orthorhombic CLi2 [Pbcn, No. 60] by ML-PBEsol + SOC => ρ(300 K) 17 μΩ·cm
NdV2Ga4 [I4/mmm] by ML-r2SCAN => elastic shear modulus 70 GPa
In0.25Al0.375Ga0.375As/Al0.5625Ga0.4375As0.375Sb0.625 heterojunction grown on ZnTe(110) by ML-HSE06 + SOC (remark: this method failed a lab check) => conduction band offset (Al0.5625Ga0.4375As0.375Sb0.625 relative to In0.25Al0.375Ga0.375As) 0.8 eV
Ge7Se67S26 glass by ML-r2SCAN with HSE06's shift (remark: a learned potential made the glass; this method failed a lab check) => predicted Tauc gap 1.7 eV
monoclinic Au2Bi4Zn [Cm, No. 8] by ML-r2SCAN => free-carrier plasma frequency 4.7 eV
(01-11) trigonal Re2Rh surface [P-3m1, No. 164] by ML-r2SCAN => work function Φ 5.1 eV
tetragonal Zr3H6C4N2O18 [P4/n, No. 85] by ML-r2SCAN (remark: without LO-TO splitting) => highest optical phonon frequency at Γ 3775 cm⁻¹
monoclinic Cu2MgSSe3Si [Cm, No. 8], Cr dopant on a Mg site by ML-DD-RSH-CAM (remark: further charges may be stable) => trap level E_t − E_v (1+/0) 0.4 eV
orthorhombic ordered Ba0.25Sr0.75O [Cmmm, No. 65], vanadium dopant on a Sr site by ML-r2SCAN with HSE06 band edges (remark: further charges may be stable) => trap level E_t − E_v (1+/0) 3.3 eV
film of silicon(100) (Fd-3m) on zirconium triselenide (001) (P2_1/m) by ML-r2SCAN+rVV10 with HSE06 band edges => valence band offset (Si relative to ZrSe3) 0.1 eV
HfGe2O6 [Imm2], (010) surface by ML-r2SCAN => γ_surf 0.9 J/m²
tetragonal Ba3GeO18Pd2Sc6 [P-4, No. 81] by ML-r2SCAN => optical dielectric constant calculated with r2SCAN 4.8
trigonal AlF6GaLi [P3m1, No. 156] by ML-r2SCAN => electronic part of the relative permittivity (ε_el) 2.2
InGaSb (31.25% In)/In0.125Al0.375Ga0.5Sb heterojunction grown on AlP0.3125Sb0.6875(110) by ML-HSE06 + SOC (remark: this method failed a lab check) => conduction band offset (In0.125Al0.375Ga0.5Sb relative to In0.3125Ga0.6875Sb) 0.2 eV
Zr3LaGe [Cmcm] by ML-r2SCAN => free-carrier plasma frequency 2.6 eV
monoclinic PdSb2Se5Tl2 [C2/c, No. 15] by ML-HSE06 => predicted bandgap 0.8 eV